Within ML-r2SCAN, trigonal La2CuAu4Ga3 (P-3) is found to have a formation energy of -0.66 eV per atom.